These calculated values have been blurred a little, so none is exact

approximate r2SCAN predicts that H on interstitial sites with charge -1 in ZrSiO4 [I41/amd] (zircon-type) has a hopping barrier for long-range diffusion (in all three dimensions) of 0.17 eV. approximate r2SCAN predicts that diffusing Pt interstitials, q = 0 in bulk 2H-MoS2 (remark: r2SCAN's barrier changed by -0.10 eV from the smaller supercell to the larger, so it may not be converged in the cell's size) has a migration barrier (within the (0 0 1) plane) of 0.64 eV. approximate r2SCAN gives W_Ag bound to a nearest-neighbour Ag vacancy in fcc Ag (remark: The lowest form has the vacancy as far from the guest as the definition allows, so they may repel, and be kept together only by the definition) a diffusion barrier (in all three dimensions) of 1.01 eV. approximate HSE06 predicts that F_O–V_O pair in charge state +1 in BeO [P63mc] (wurtzite) (remark: At the highest saddle the closed shell isn't the lowest electronic state) has a migration enthalpy (within the (0 0 1) plane) of 4.61 eV. approximate r2SCAN gives Ni interstitial, q = +2 in LaAlO3 [R-3c] (rhombohedral) (remark: At the highest saddle the closed shell isn't the lowest electronic state; If the spin changes on the way, to 2 unpaired electrons, the barrier in r2SCAN could be as low as 2.36 eV; If the spin changes on the way, to 2 unpaired electrons, the barrier in HSE06 could be as low as 2.08 eV) a migration barrier (along [1 2 -1]) of 3.27 eV. approximate r2SCAN gives Ta on the W site paired with a W vacancy in W (bcc) a hopping barrier for long-range diffusion (in all three dimensions) of 2.6 eV. approximate HSE06 gives the +2 state of Ge in interstitial configuration in WSe2 [P63/mmc] (bulk 2H) (remark: r2SCAN's barrier changed by -0.14 eV from the smaller supercell to the larger, so it may not be converged in the cell's size) an energy barrier for diffusion (excluding formation) (within the (0 0 1) plane) of 0.89 eV. approximate r2SCAN predicts that Sb_Si + V_Si complex with charge +1 in 3C-SiC (unpaired electrons: 2) has a migration barrier (in all three dimensions) of 5.82 eV. approximate HSE06 gives Cl on the O site paired with a O vacancy with charge +1 in SnO2 (rutile) (remark: The lowest form has the vacancy as far from the guest as the definition allows, so they may repel, and be kept together only by the definition) a migration energy (along [0 0 1]) of 3.75 eV. approximate r2SCAN gives the -1 state of As substituting C and migrating via a C vacancy in diamond (remark: r2SCAN's barrier changed by -0.77 eV from the smaller supercell to the larger, so it may not be converged in the cell's size) a long-range migration barrier (in all three dimensions) of 8.76 eV. approximate HSE06 predicts that interstitial Zr diffusion in InGaAs2 [P-4m2] (ordered zinc-blende, charge +2) has an energy barrier for diffusion (excluding formation) (within the (0 0 1) plane) of 0.51 eV. approximate HSE06 gives Hf_Al bound to a nearest-neighbour Al vacancy in the -2 charge state in Al2O3 (corundum) an energy barrier for diffusion (excluding formation) (within the (0 0 1) plane) of 2.59 eV. approximate r2SCAN gives migration of interstitial As in SrTiO3 [I4/mcm] (tetragonal, charge +5) a migration barrier (in all three dimensions) of 1.42 eV. approximate r2SCAN predicts that He interstitial in Pt (fcc) has a hopping barrier for long-range diffusion (in all three dimensions) of 0.36 eV. approximate HSE06 predicts that interstitial Br diffusion in YF3 [Pnma] (orthorhombic, charge +1) has a migration barrier (along [0 1 0]) of 1.49 eV. approximate r2SCAN predicts that interstitial W atoms [+6] in La2O3 [P-3m1] (hexagonal) has a migration barrier (within the (0 0 1) plane) of 2.62 eV.